Neural-network predictions for possibly hypothetical materials (not calculations):

crystal, symmetry, case, theory, remark, result
TiAl₄La₄BaO₁₅, "P-1, No. 2", -, ML-DFT-r2SCAN, -, effective mass of a hole (m*h) 2.39 m_e
ZnRh₄Sc₂Ge₃, "P-4m2, No. 115", -, ML-DFT-r2SCAN, -, K0 154 GPa
Co₂InLa₃, "Pnma, No. 62", -, ML-DFT-r2SCAN, -, plasma frequency 1.55 eV
amorphous Ta66Al20Zr14 oxide, -, -, ML-r2SCAN+rVV10, a learned potential made the glass, Young's modulus of elasticity 101 GPa
V8S9, R3m, (11-20) surface, ML-DFT-r2SCAN, -, E_surf 1.04 J/m2
Hg₀.₄₃₇₅Mg₀.₅₆₂₅S₀.₅Se₀.₅/In₀.₂₅Al₀.₇₅As₀.₈₇₅P₀.₁₂₅ heterojunction on GaAs(001), -, -, ML-HSE06 + spin-orbit coupling, this method failed a lab check, conduction band discontinuity ΔEc (positive if higher in In₀.₂₅Al₀.₇₅As₀.₈₇₅P₀.₁₂₅) 0.86 eV
Er5Si3 on diamond(001), -, -, ML-r2SCAN with HSE06 band edges, this method failed a lab check; 4f levels left out, Schottky barrier Φn 4.26 eV
InAuTe₂, "P-1, No. 2", -, ML-r2SCAN+rVV10, without LO-TO splitting, highest phonon wavenumber at q = 0 (without LO–TO splitting) 185 cm-1